Estimates, from a fitted model

The ML-estimated refractive index n shown by Al1.07Ga0.93O3 [R-3c] is 1.92.
Room-temperature ML-estimated refractive index of GdC6N9: 1.76